A fitted model's guesses for known or invented materials (not first-principles results):

ML-DFT-r2SCAN run on Sn3CoZr5 (P63/mcm), Sn_Co–Co_Sn double antisite, charge: 0 finished: total energy change on exchanging the positions of two nearby atoms = 1.35 eV
ML-DFT-r2SCAN run on Bi3Ni2In2Zn2Pu (P-6m2), Bi_Zn–Zn_Bi double antisite, charge: 0 finished: total energy change on exchanging the positions of two nearby atoms = 0.93 eV
ML-DFT-r2SCAN run on UCr3Cu2S8 (Pmna), Cr_U–U_Cr double antisite, charge: 0 finished: total energy change on exchanging the positions of two nearby atoms = 1.07 eV
ML-DFT-r2SCAN run on YSrGe (P-6m2), Y_Ge–Ge_Y double antisite, charge: 0 finished: total energy change on exchanging the positions of two nearby atoms = 3.11 eV
ML-r2SCAN+rVV10 run on In2Ba3Sb4 (C2/c), In_Ba–Ba_In double antisite, charge: 0 finished: total energy change on exchanging the positions of two nearby atoms = 2.04 eV
ML-DFT-r2SCAN run on ZrMgNi (Imma), Ni and Mg on each other's sites, charge: 0 finished: total energy change on exchanging the positions of two nearby atoms = 0.73 eV
ML-DFT-r2SCAN run on Fe2O2S (Pnnm), O_S–S_O double antisite, charge: 0 finished: total energy change on exchanging the positions of two nearby atoms = 2.15 eV
ML-DFT-r2SCAN run on ScNiSb (Pnma), Ni and Sc on each other's sites, charge: 0 finished: total energy change on exchanging the positions of two nearby atoms = 3.25 eV
ML-DFT-r2SCAN run on UNiNaSe3 (Cmcm), Ni_Se–Se_Ni double antisite, charge: 0 finished: total energy change on exchanging the positions of two nearby atoms = 3.16 eV
ML-DFT-r2SCAN run on ZnAuSc (Cmcm), Au_Zn–Zn_Au double antisite, charge: 0 finished: total energy change on exchanging the positions of two nearby atoms = 0.55 eV
ML-r2SCAN+rVV10 run on Al2La6GeS14 (P3), Al_La–La_Al double antisite, charge: 0 finished: total energy change on exchanging the positions of two nearby atoms = 2.83 eV
ML-DFT-r2SCAN run on Hg2CdS3 (C2), S and Hg on each other's sites, charge: 0 finished: total energy change on exchanging the positions of two nearby atoms = 3.00 eV
ML-DFT-r2SCAN run on IrRuNiTa (Pmmm), Ni_Ru–Ru_Ni double antisite, charge: 0 finished: total energy change on exchanging the positions of two nearby atoms = -0.03 eV
ML-DFT-r2SCAN run on Ge2TaO6 (C2), Ge_Ta–Ta_Ge double antisite, charge: 0 finished: total energy change on exchanging the positions of two nearby atoms = 1.18 eV
ML-DFT-r2SCAN run on ScHf2 (I4/mmm), Sc_Hf–Hf_Sc double antisite, charge: 0 finished: total energy change on exchanging the positions of two nearby atoms = 0.23 eV
ML-DFT-r2SCAN run on ZnMgCuF6 (P-31c), Mg_Zn–Zn_Mg double antisite, charge: 0 finished: total energy change on exchanging the positions of two nearby atoms = -0.04 eV
ML-DFT-r2SCAN run on TiCr2Na2Se6 (C2/m), Ti_Cr–Cr_Ti double antisite, charge: 0 finished: total energy change on exchanging the positions of two nearby atoms = 0.31 eV
ML-DFT-r2SCAN run on Sr3MgO4 (Pmn21), Mg_Sr–Sr_Mg double antisite, charge: 0 finished: total energy change on exchanging the positions of two nearby atoms = 0.93 eV
ML-DFT-r2SCAN run on Au6Pt2Mn (C2/m), Au_Pt–Pt_Au double antisite, charge: 0 finished: total energy change on exchanging the positions of two nearby atoms = -0.03 eV
ML-DFT-r2SCAN run on orthorhombic antiperovskite Sr3SiO, Sr_Si–Si_Sr double antisite, charge: 0 finished: total energy change on exchanging the positions of two nearby atoms = 7.26 eV
ML-DFT-r2SCAN run on Cu8Ge (Cmcm), Ge_Cu–Cu_Ge double antisite, charge: 0 finished: total energy change on exchanging the positions of two nearby atoms = 0.46 eV
ML-DFT-r2SCAN run on Pd2YGe2 (I4/mmm), Ge_Pd–Pd_Ge double antisite, charge: 0 finished: total energy change on exchanging the positions of two nearby atoms = 1.55 eV
ML-DFT-r2SCAN run on Mg23Si3Ir3Pt4 (F-43m), Ir_Mg–Mg_Ir double antisite, charge: 0 finished: total energy change on exchanging the positions of two nearby atoms = 1.62 eV
ML-DFT-r2SCAN run on KSi2O3N (P6322), N_Si–Si_N double antisite, charge: 0 finished: total energy change on exchanging the positions of two nearby atoms = 9.98 eV
ML-r2SCAN+U run on Ca2UMoO6 (R3), U and Ca on each other's sites, charge: 0 finished: total energy change on exchanging the positions of two nearby atoms = 0.83 eV
ML-DFT-r2SCAN run on CsBaVO4 (Pnma), V and Cs on each other's sites, charge: 0 finished: total energy change on exchanging the positions of two nearby atoms = 6.48 eV
ML-DFT-r2SCAN run on Pt3Li2 (P63/mmc), Li_Pt–Pt_Li double antisite, charge: 0 finished: total energy change on exchanging the positions of two nearby atoms = 1.18 eV
ML-DFT-r2SCAN run on InIr2Sc (Fm-3m), In_Sc–Sc_In double antisite, charge: 0 finished: total energy change on exchanging the positions of two nearby atoms = 1.33 eV
ML-DFT-r2SCAN run on GaAl3P4 (Pm), Al and Ga on each other's sites, charge: 0 finished: total energy change on exchanging the positions of two nearby atoms = -0.07 eV
ML-DFT-r2SCAN run on SrLa2Si3O10 (P21/m), Sr and La on each other's sites, charge: 0 finished: total energy change on exchanging the positions of two nearby atoms = 0.99 eV
ML-DFT-r2SCAN run on SnNi4Hf (F-43m), Ni_Sn–Sn_Ni double antisite, charge: 0 finished: total energy change on exchanging the positions of two nearby atoms = 0.90 eV
ML-r2SCAN+rVV10 run on AgIrNa2H6 (P-3m1), Ir_Ag–Ag_Ir double antisite, charge: 0 finished: total energy change on exchanging the positions of two nearby atoms = 2.90 eV